Values estimated by a neural network for possibly hypothetical materials (not first-principles results).

According to ML-DFT-r2SCAN, triclinic Ga2BeTeS3 in P1, triclinic has an electronic contribution to the polarizability of 23.1 Å³ per formula unit.
At the ML-DFT-r2SCAN level, orthorhombic LaAs7 in P2_12_12_1, orthorhombic shows an electronic contribution to the polarizability of 38.3 Å³ per formula unit.
At the ML-DFT-HSE06 level, Ba4TmSbO8 in Cmmm shows an electronic contribution to the polarizability of 27.1 Å³ per formula unit.
At the ML-r2SCAN and HSE06 level, triclinic K3InP2O8 in P-1, triclinic shows an electronic contribution to the polarizability of 16.1 Å³ per formula unit.
According to ML-DFT-HSE06, RbInH6RuC3Se2 in Cc has an electronic contribution to the polarizability of 24.4 Å³ per formula unit.
According to ML-DFT-HSE06, orthorhombic AgGaTeP8S13 in Pnma, orthorhombic has an electronic contribution to the polarizability of 67 Å³ per formula unit.
At the ML-DFT-HSE06 level, trigonal PuNiNaO6 in P312, trigonal shows an electronic contribution to the polarizability of 14.8 Å³ per formula unit.
At the ML-r2SCAN and r2SCAN+rVV10 level, monoclinic TeBe6F16 in C2/c, monoclinic shows an electronic contribution to the polarizability of 17.4 Å³ per formula unit.